Output of a DFT surrogate for materials that may not exist.

Formula  Space group  Method  CIELAB lightness L*
Dy2Co3Ga9  Cmcm, #63  ML-DFT-r2SCAN  78